# Machine-learning estimates for materials that may not exist (not first-principles results)

At the ML-DFT-HSE06 level, Sn12Te7O14 (P-1, no. 2) (remark: without LO-TO splitting) shows a highest-frequency Γ mode without LO–TO splitting of 658 cm^-1.
At the ML-DFT-r2SCAN level, Ti4Nb4BC4 (Cmme, no. 67) (remark: without LO-TO splitting) shows a highest-frequency Γ mode without LO–TO splitting of 745 cm^-1.